tetragonal CuAl2(101)/orthorhombic RuP2(010) interface by ML-r2SCAN+rVV10 -> shortest film–substrate distance 2.26 angstrom